A fitted model's guesses for materials that may not exist.

ML-r2SCAN+rVV10 gives amorphous PO2.32N0.12 (remark: a learned potential made the glass) a volumetric mass density of 2.59 g/cm^3. ML-HSE06 gives Bi8Mo7Se14S12 (R3) a predicted electronic band gap of 0.89 eV. ML-GW (G0W0 from r2SCAN) gives triclinic In4TiSe2S6 (P-1) a predicted electronic band gap of 1.48 eV. ML-r2SCAN with HSE06's shift gives amorphous As55Se29In16 (remark: a learned potential made the glass; this method failed a lab check) a predicted optical band gap (Tauc) of 0.94 eV. ML-r2SCAN+rVV10 predicts that amorphous SiO2/Ta2O5-doped CaO (12.7 mol% SiO2 and 5.8 mol% Ta2O5) (remark: a learned potential made the glass) has a volumetric mass density of 3.67 g/cm^3. ML-r2SCAN predicts that the CdZnTe2(110)/hafnium disilicide interface has an energy per unit interface area of 0.69 J m⁻². ML-r2SCAN+rVV10 gives K6MgSc3O2 (P42/nnm) a ΔEf of -0.94 eV atom⁻¹. ML-r2SCAN+rVV10 gives Rb2MnSe2S (P-1) a compression modulus of 17.4 GPa. ML-r2SCAN gives the (10-16) surface of trigonal RuSrPd2As2 (P-3m1) a work function φ of 3.86 eV. ML-PBEsol gives the (101) surface of LaFeN2 (I-42d) a surface energy of 1.37 J m⁻². ML-r2SCAN gives Sc5PdPt4 (P4/mmm) a predicted electronic band gap of 0.00 eV. ML-r2SCAN gives ScBe/amorphous zirconia (remark: a learned potential made the glass) a work of separation W_sep without relaxation of 4.47 J m⁻².